# Estimates from a network trained on simulations for known or invented materials (not first-principles results)

compound; symmetry; theory; r2SCAN gap with the coupling [eV]
triclinic KSbS2; P1, No. 1; ML-r2SCAN + spin-orbit coupling; 1.87